Estimates, from a fitted model

Columns: ML-estimated a lattice parameter [Angstrom]; ML-estimated thermal conductivity λ [W/(m K)]; ML-estimated atomic volume [Å³/atom]
tetragonal Ce₀.₉₉Bi₀.₀₁Co₁.₈₃As₂ (I4/mmm) = 4.027, 4.61, 16.8
tetragonal Yb₂B₅Br₂₁ (P4₁2₁2) = 9.43, 1.02, 30
P6/mmm FeSn0.9Sb0.1 = 5.581, 6.1, 17.4
cubic V₀.₄₆Ni₀.₅₄ (Fm3̄m) = 5.948, 14.3, 12.2
hexagonal TmInCu (P6̄2m) = 7.41, 25.7, 20
cubic NaRb₂InCl₆ (Fm3̄m) = 10.77, 0.96, 28
tetragonal ZnSb₂Ni₂Se₈ (I4₁cd) = 9.18, 1.19, 23
cubic Cs₂LiVF₆ (Fm3̄m) = 7.80, 1.27, 16.3
tetragonal Sr₂Cr₃As₂O₁.₉₅Te₀.₀₅ (I4/mmm) = 3.957, 3.00, 16.9
cubic MgIr (Pm3̄m) = 2.943, 107, 14.9
Pm-3m NaAsF3 = 5.754, 1.42, 15.3
trigonal Rb₂Ge₄S₉ (P3̄c1) = 9.62, 1.30, 26
tetragonal Ti₃B₂Rh₅ (P4/mbm) = 7.97, 16.1, 12.7
rhombohedral Dy₃MnCu₅ (R3̄) = 8.66, 9.3, 18.3
trigonal CsCeZr₆YbF₁₈ (P3̄1c) = 8.24, 2.05, 15.5
tetragonal LaRuPb₃ (I4mm) = 6.49, 11.9, 26
cubic Sm₃(SiFe₃)₂ (Im3̄m) = 6.56, 2.93, 16.9
hexagonal LiAg₅ (P6/mmm) = 5.232, 209, 16.8
rhombohedral Li₃BaMnN₃ (R3̄) = 6.36, 3.10, 12.7
tetragonal CsAg₅S₃ (P4₂/mnm) = 12.68, 0.231, 23
P63/mmc LiEu4Hf3I3N6 = 4.749, 2.35, 19.6
cubic Zr₀.₈₈W₀.₁₂C (Fm3̄m) = 5.686, 20.0, 12.7
tetragonal YbMn₄Al₈ (I4/mmm) = 9.13, 12.3, 15.4
cubic La₀.₆₁Y₀.₃₉H₃ (Fm3̄m) = 5.944, 3.49, 10.7